Estimates for ideal, clean interfaces

- Ir(111) (Fm-3m) on KDyS₂(0001) (R-3m): estimated r²SCAN+rVV10 (remark: this method failed a lab check: work of separation) work of separation 0.44 J/m2
- Ca(111) bonded to HfO₂(001) (baddeleyite type): estimated r²SCAN+rVV10 (remark: this method failed a lab check: a work of adhesion's change between two substrates) work of separation 1.75 J/m2
- CaSnO₃(100) (Pnma) on CaF₂(110) (Fm-3m): estimated r²SCAN+rVV10 work of separation 1.22 J/m2
- Cmcm NbB(010) on F-43m YPtSb(110): estimated r²SCAN+rVV10 (remark: this method failed a lab check: work of separation) work of separation 2.95 J/m2
- I41md TaP(001) on P4/nmm LaCuOSe(102): estimated r²SCAN+rVV10 (remark: this method failed a lab check: work of separation) work of separation 2.18 J/m2
- P6/mmm TaB2(0001) on F-43m AlAs(111)B: estimated r²SCAN+rVV10 (remark: this method failed a lab check: work of separation) work of separation 3.38 J/m2
- MoP₂(010) (Cmc2₁) on V₃Sn(100) (Pm-3n): estimated r²SCAN+rVV10 work of separation 3.09 J/m2
- MoC(10-10) (P-6m2) on SrS₂(001) (I4/mcm): estimated r²SCAN+rVV10 (remark: this method failed a lab check: work of separation) work of separation 1.99 J/m2
- TiO(20-1) (C2/m) on Sc₃InN(100) (Pm-3m): estimated r²SCAN+rVV10 work of separation 1.82 J/m2
- Ta₃Al₂C(110) (P4₁32) on SrF₂(110) (Fm-3m): estimated r²SCAN+rVV10 (remark: this method failed a lab check: work of separation) work of separation 0.99 J/m2
- PbSe(100) (Fm-3m) on RbMnF₃(100) (Pm-3m): estimated r²SCAN+rVV10 work of separation 0.75 J/m2
- Zn(0001) (P6₃/mmc) on B₁₃C₂(0001) (R-3m): estimated r²SCAN+rVV10 work of separation 2.31 J/m2
- SiC(110) (F-43m) on CdZnTe₂(100) (P-4m2) [zincblende (110)]: estimated r²SCAN+rVV10 work of separation 1.29 J/m2
- Im-3m Ir3Ge7(100) on Fd-3m Ge(100): estimated r²SCAN+rVV10 (remark: this method failed a lab check: work of separation) work of separation 2.02 J/m2
- Pd₂Ge(11-21) (P-62m) on Ti(10-10) (P6₃/mmc): estimated r²SCAN+rVV10 work of separation 4.1 J/m2
- R-3m Cs2O(0001) on Fm-3m LiI(111): estimated r²SCAN+rVV10 work of separation 0.3 J/m2
- Ta₂C(10-10) (P-3m1) on NbRh₃(100) (Pm-3m): estimated r²SCAN+rVV10 work of separation 5.75 J/m2
- TiSi₂(001) (Fddd) on Be(0001) (P6₃/mmc): estimated r²SCAN+rVV10 work of separation 2.73 J/m2
- K₂MgH₄(001) (I4/mmm) on SiSe₂(110) (Ibam): estimated r²SCAN+rVV10 work of separation 0.16 J/m2
- Fe₃Al(100) (Fm-3m) on BaS(100) (Fm-3m): estimated r²SCAN+rVV10 (remark: this method failed a lab check: work of separation) work of separation 0.97 J/m2
- Pm-3m SrMg(111) on P63/mmc Tl(0001): estimated r²SCAN+rVV10 work of separation 1.2 J/m2
- P6/mmm NbAu2(11-20) on I-43d Cu15Si4(110): estimated r²SCAN+rVV10 work of separation 3.33 J/m2
- Bi(01-15) (R-3m) on YMg(110) (Pm-3m): estimated r²SCAN+rVV10 work of separation 1.54 J/m2
- NaInSe₂(01-12) (R-3m) on KErS₂(10-11) (R-3m): estimated r²SCAN+rVV10 work of separation 0.58 J/m2
- ScGe(001) (Cmcm) on HfGeO₄(001) (I4₁/a): estimated r²SCAN+rVV10 (remark: this method failed a lab check: work of separation) work of separation 1.88 J/m2
- R-3m KYS2(0001) on R-3m NaYS2(0001): estimated r²SCAN+rVV10 work of separation 1.39 J/m2
- P63/mmc Cr2AlC(0001) on P-3m1 MgBe2N2(0001): estimated r²SCAN+rVV10 (remark: this method failed a lab check: work of separation) work of separation 3.88 J/m2
- CuAu₃(100) (Pm-3m) on GdSb(100) (Fm-3m): estimated r²SCAN+rVV10 work of separation 1.94 J/m2
- Sr₄As₂O(001) (I4/mmm) on ZrO₂(11-1) (P2₁/c): estimated r²SCAN+rVV10 work of separation 0.7 J/m2
- NdAlO₃(10-11) (R-3c) on BaSiO₃(001) (P2₁2₁2₁): estimated r²SCAN+rVV10 work of separation 1.2 J/m2
- GaAs(111)A (F-43m) on SrMg₂Sb₂(0001) (P-3m1): estimated r²SCAN+rVV10 work of separation 0.93 J/m2
- BaAg₅(10-10) (P6/mmm) on AlB₂(10-11) (P6/mmm): estimated r²SCAN+rVV10 work of separation 1.56 J/m2